Machine-learning estimates, not calculations

| crystal | space group | system | theory | result |
|---|---|---|---|---|
| zirconia (ZrO$_{2}$) | P4$_{2}$/nmc | interstitial vanadium diffusion, tetragonal, q=+3 | estimated r²SCAN | migration barrier 2.14 eV |
| GaN | P63mc | S migration by the interstitial mechanism, wurtzite, charge +2 | ML-r2SCAN | migration enthalpy 1.3 eV |
| HfZrO4 | Pc | interstitial Cu carrying total charge +1, ordered ferroelectric | ML-estimated r2SCAN | migration barrier 1.27 eV |
| Sc2O3 | - | interstitially diffusing La in the +3 charge state, bixbyite | ML-predicted r2SCAN | migration barrier 2.41 eV |
| Ga2O3 | C2/m | Te migration by the vacancy mechanism, β-phase, on O's site, paired with a vacancy of O, charge +2 | ML-predicted HSE06 | long-range migration barrier 2.6 eV |
| In2O3 | Ia-3 | Ga on the In site paired with a In vacancy, q = -3, bixbyite | ML-predicted r2SCAN | kinetic barrier to long-range diffusion 2.09 eV |
| WSe2 | - | In_int carrying total charge +1, bulk 2H | surrogate HSE06 | migration barrier 1.53 eV |
| 4H-SiC | - | interstitial S with charge +1 | ML-r2SCAN | long-range migration barrier 1.95 eV |